# Learned estimates of DFT results for real and hypothetical materials (not first-principles results)

At the ML-r²SCAN+U level, BaGaPuO₅ (C2/c) shows an energy of formation of -2.84 eV per atom.
At the ML-r²SCAN level, Ti2TaRu3 (P4/mmm) shows an energy of formation of -0.69 eV per atom.